Learned estimates of DFT results for known or invented materials:

Calculations on Co at the Al position (Co_{Al}) in AlN [Fm-3m] with an ML model of the study of a defect (r2SCAN, against HSE06's band edges) (remark: further charges may be stable) yield a defect formation energy at mid-gap under the most favorable growth conditions of 0.80 eV.
With ML-r²SCAN, we obtain for largely disordered VY on top of a-HfSiO4 (remark: a learned potential made the glass; this method failed a lab check) an effective work function of 3.65 eV.
Calculations on the Sr0.5Pb0.5TiO3/BiLuO3 heterojunction, coherently strained to (001)-oriented Sr0.5Pb0.5Zr0.25Ti0.75O3 with an ML model of a dielectric-dependent hybrid + spin-orbit coupling (remark: this method failed a lab check) yield a CBO (BiLuO3 − Sr0.5Pb0.5TiO3) of 1.19 eV.
With ML-r2SCAN+rVV10, we obtain for C18H18O5 [C2] an effective mass (holes) of 10.9 m_e.
With ML-HSE06 + spin-orbit coupling, we obtain for the CdMgTe (68.75% Cd)/CdMgTe (93.75% Cd) heterojunction, coherently strained to (110)-oriented CdTe (remark: this method failed a lab check) a CBO (Cd0.9375Mg0.0625Te − Cd0.6875Mg0.3125Te) of -0.21 eV.
Calculations on crystalline AlW on amorphous Al2O3 with 2 O/nm² between them with ML-r²SCAN (remark: a learned potential made the glass; this method failed a lab check) yield an effective work function of 4.02 eV.
With ML-r²SCAN, we obtain for Se in dilute solid solution in Pd [P63/mmc] a dissolution energy from the elemental solute of -0.15 eV.
Calculations on SbTe glass (atomic ratio Sb:Te = 5:95) with ML-r2SCAN+rVV10 (remark: a learned potential made the glass) yield a density of 5.81 g/cm³.